Approximate values from a learned model for real and hypothetical materials (not first-principles results):

When Nb₂Hf₃Cu₂O₁₂ in P1̄, no. 2 is calculated with ML-HSE, the electronic permittivity is 4.51.

When P42/mnm GeO2(110) on I-42d CuAlTe2(110) is calculated with ML-r²SCAN+rVV10 with HSE06 band edges, the valence offset (film less substrate) is -3.09 eV.

We ran ML-r²SCAN with HSE06 band edges on a substitutional magnesium impurity at the gallium site in luzonite-type In₀.₂₅Ga₀.₇₅N (remark: further charges may be stable) and found that its transition level above valence band (0/-1) is 0.16 eV.

When the junction between germanium and AlAs₁₋ₓPₓ (x = 0.1875), coherently strained to (001)-oriented GaAs is calculated with ML-HSE06 + SOC (remark: this method failed a lab check), the hole barrier from the first layer into the second is 1.31 eV.